Surrogate-model predictions

Calculations on interstitial vanadium diffusion in 4H-SiC (space group P63mc, hexagonal) (q = +2) with surrogate DFT (r2SCAN) yield a migration barrier of 3.07 eV.